Surrogate-model predictions

| crystal | space group | case | theory | result |
|---|---|---|---|---|
| diamond-cubic Ge | Fd-3m | Al on Ge's site next to Zn on Ge's site | estimated HSE | binding energy of the complex (Al_Ge′ + Zn_Ge′′ -> (Al_Ge–Zn_Ge)′′′, energy cost of separating the pair) -0.93 eV |
| bixbyite indium oxide | #206 | Ge–Ta defect pair (Ge_In–Ta_In) | ML-predicted HSE | binding energy of the complex (Fermi energy at mid-gap, energy cost of separating the pair) -0.49 eV |